Estimated by a model fitted to DFT

Q: What does ML-r2SCAN+rVV10 give for InP(110) (F-43m) grown on NaHoS$_2$(10-14) (R-3m)?
A: The work per unit area to separate the interface into two free surfaces is 0.54 J/m².

Q: What does ML-r2SCAN+rVV10 give for TiB(001) (Pnma) grown on ScNi$_2$(100) (Fd-3m)?
A: The work per unit area to separate the interface into two free surfaces is 4.12 J/m².

Task: estimate the ML-r2SCAN+rVV10 result for VB$_2$(10-12) (P6/mmm) grown on Sr$_2$Nb$_5$O$_9$(001) (P4/mmm).
Answer: work per unit area to separate the interface into two free surfaces 2.88 J/m²

Task: estimate the ML-r2SCAN+rVV10 result for Ir(001) on CaMoO4(112) (scheelite structure) (remark: this method failed a lab check: a work of adhesion's change between two substrates).
Answer: reversible work per unit area to separate the interface into two free surfaces 1.09 J/m²